- Ti₃Al(101̄0) (P6₃/mmc)/MoS₂(0001) (P6₃/mmc) stack: ML-r²SCAN+rVV10 (remark: this method failed a lab check) work of separation 1.90 J/m²
- YPt₃(110) (Pm3̄m)/Ir(111) (Fm3̄m) stack: ML-r²SCAN+rVV10 (remark: this method failed a lab check) work of separation 4.42 J/m²
- SnS₂(0001) (P3̄m1)/Ru(101̄1) (P6₃/mmc) stack: ML-r²SCAN+rVV10 (remark: this method failed a lab check) work of separation 3.26 J/m²
- Cs₂S(101) (Pnma)/InP(110) (F4̄3m) stack: ML-r²SCAN+rVV10 (remark: this method failed a lab check) work of separation 0.47 J/m²
- F-43m CuI(110) on P-31m BaSb2O6(11-20): ML-r²SCAN+rVV10 (remark: this method failed a lab check) work of separation 0.57 J/m²
- CsCuO(110) (Cmcm)/TiO₂(101) (P4₂/mnm) stack: ML-r²SCAN+rVV10 (remark: this method failed a lab check) work of separation 0.40 J/m²
- R-3m RbHoO2(10-11) on R-3c LaAlO3(10-14): ML-r²SCAN+rVV10 (remark: this method failed a lab check) work of separation 1.11 J/m²
- WC(101̄0) (P6̄m2)/Ba₂CaWO₆(001) (I4/m) stack: ML-r²SCAN+rVV10 (remark: this method failed a lab check) work of separation 1.45 J/m²
- Pm-3m NiAl(110) on P63/mmc Zr(10-11): ML-r²SCAN+rVV10 (remark: this method failed a lab check) work of separation 3.55 J/m²
- P3221 SiO2(10-10) on P-3m1 SrMg2As2(0001): ML-r²SCAN+rVV10 (remark: this method failed a lab check) work of separation 2.14 J/m²
- MoTe₂(001) (P2₁/m)/MgS(100) (Fm3̄m) stack, fit 2: ML-r²SCAN+rVV10 (remark: this method failed a lab check) work of separation 0.31 J/m²
- YAlO₃(100) (Pnma)/CdF₂(110) (Fm3̄m) stack: ML-r²SCAN+rVV10 (remark: this method failed a lab check) work of separation 1.68 J/m²
- BN(110) (F4̄3m)/HfGe₂(021) (Cmcm) stack: ML-r²SCAN+rVV10 (remark: this method failed a lab check) work of separation 0.91 J/m²
- Hf₂Si(101) (I4/mcm)/PbTiO₃(110) (Pm3̄m) stack: ML-r²SCAN+rVV10 (remark: this method failed a lab check) work of separation 2.74 J/m²
- Li(100) (Im3̄m)/MoC(101̄0) (P6̄m2) stack: ML-r²SCAN+rVV10 (remark: this method failed a lab check) work of separation 2.70 J/m²
- Ba₂NF(0001) (R3̄m)/Tb₂O₂Te(101) (I4/mmm) stack: ML-r²SCAN+rVV10 (remark: this method failed a lab check) work of separation 1.03 J/m²
- Na₂O(111) (Fm3̄m)/VB(010) (Cmcm) stack: ML-r²SCAN+rVV10 (remark: this method failed a lab check) work of separation 1.39 J/m²
- I4/mmm Ba4As2O(001) on P4/nmm SnO(001): ML-r²SCAN+rVV10 (remark: this method failed a lab check) work of separation 0.36 J/m²
- SrIn₂P₂(101̄0) (P6₃/mmc)/LaSe(100) (Fm3̄m) stack: ML-r²SCAN+rVV10 (remark: this method failed a lab check) work of separation 0.88 J/m²
- Ta(100) (Im3̄m)/Tc(0001) (P6₃/mmc) stack: ML-r²SCAN+rVV10 (remark: this method failed a lab check) work of separation 4.66 J/m²
- Pm-3m TiTc(100) on R-3m NaInSe2(10-11): ML-r²SCAN+rVV10 (remark: this method failed a lab check) work of separation 2.46 J/m²
- TbAs(100) (Fm3̄m)/C(100) (Fd3̄m) stack: ML-r²SCAN+rVV10 (remark: this method failed a lab check) work of separation 1.94 J/m²
- NbB₂(0001) (P6/mmm)/Mo₃Ga(110) (Pm3̄n) stack, fit 2: ML-r²SCAN+rVV10 (remark: this method failed a lab check) work of separation 5.69 J/m²
- ThO₂(111) (Fm3̄m)/BeO(101̄0) (P6₃mc) stack: ML-r²SCAN+rVV10 (remark: this method failed a lab check) work of separation 1.18 J/m²